# Output of a DFT surrogate for possibly hypothetical materials (not first-principles results)

Calculations on β-Mn-type Mo3Al2C(100) with a face-centered cubic Al(100) overlayer with ML-r2SCAN+rVV10 yield an interfacial contact potential of 0.05 eV.

Calculations on Pm-3m CoAl(110) on Cmcm TaB(010), fit 4 with ML-r2SCAN+rVV10 yield an interfacial contact potential of 0.52 eV.

Calculations on tetragonal Mo5Ge3(100) with a D0a Cu3Al(001) overlayer with ML-r2SCAN+rVV10 yield an interfacial contact potential of 0.54 eV.

With ML-r2SCAN+rVV10, we obtain for P4132 Nb3Al2C(100) on Fddd TiSi2(010), fit 4 an interfacial contact potential of -0.48 eV.

Calculations on rock-salt NbN(100) with a hexagonal Hf3Al3C5(0001) overlayer with ML-r2SCAN+rVV10 yield an interfacial contact potential of 0.08 eV.

Calculations on hexagonal Mg(10-10) with a tetragonal TiSb2(101) overlayer with ML-r2SCAN+rVV10 yield an interfacial contact potential of 0.71 eV.

With ML-r2SCAN+rVV10, we obtain for tetragonal V8N(210) with a cubic TiN(100) overlayer, coincidence cell 4 an interfacial contact potential of -1.30 eV.

With ML-r2SCAN+rVV10, we obtain for tetragonal Hf2Si(101) with a hexagonal BaAg5(10-10) overlayer an interfacial contact potential of 0.46 eV.

Calculations on hexagonal CrSb(0001) with a body-centered cubic Li(110) overlayer with ML-r2SCAN+rVV10 yield an interfacial contact potential of -0.81 eV.

Calculations on orthorhombic SrSn(010) with a L12 TmIn3(110) overlayer with ML-r2SCAN+rVV10 yield an interfacial contact potential of 1.73 eV.

With ML-r2SCAN+rVV10, we obtain for hexagonal Ti2AlC(0001) with a cubic TmMg(111) overlayer an interfacial contact potential of -1.58 eV.

Calculations on B2 NdZn(110) with a cubic ZrN(100) overlayer with ML-r2SCAN+rVV10 yield an interfacial contact potential of -1.26 eV.

Calculations on cubic BaMoO3(100) with a monoclinic TaAs2(20-1) overlayer with ML-r2SCAN+rVV10 yield an interfacial contact potential of 2.06 eV.

With ML-r2SCAN+rVV10, we obtain for hexagonal VB2(10-11) with a rhombohedral Bi(0001) overlayer an interfacial contact potential of -0.69 eV.

Calculations on tetragonal MoO2(001) with a NaCl-type TbAs(100) overlayer with ML-r2SCAN+rVV10 yield an interfacial contact potential of -0.34 eV.

Calculations on Fm-3m AcH2(111) on Pm-3m VRh3(111) with ML-r2SCAN+rVV10 yield an interfacial contact potential of -2.63 eV.

Calculations on C49 ZrSi2(021) with a β-Ta2N(0001) overlayer with ML-r2SCAN+rVV10 yield an interfacial contact potential of 0.01 eV.

With ML-r2SCAN+rVV10, we obtain for rhombohedral Bi(0001) with a tetragonal SrGa4(112) overlayer an interfacial contact potential of -0.27 eV.

Calculations on tetragonal MnAl(001) with a tetragonal Sn(101) overlayer with ML-r2SCAN+rVV10 yield an interfacial contact potential of 0.28 eV.

Calculations on Fm-3m Ac(111) on Pm-3m YZn(100) with ML-r2SCAN+rVV10 yield an interfacial contact potential of -1.28 eV.

With ML-r2SCAN+rVV10, we obtain for cubic LaZn(111) with a B2 LiTl(100) overlayer an interfacial contact potential of 0.27 eV.

Calculations on face-centered cubic Al(111) with a cubic Nb3Pt(100) overlayer, coincidence cell 2 with ML-r2SCAN+rVV10 yield an interfacial contact potential of 0.12 eV.

Calculations on B2 PrCd(110) with an orthorhombic BaPd(010) overlayer with ML-r2SCAN+rVV10 yield an interfacial contact potential of -1.32 eV.

With ML-r2SCAN+rVV10, we obtain for cubic LaCd(110) with a FeB-type ZrGe(001) overlayer an interfacial contact potential of 0.50 eV.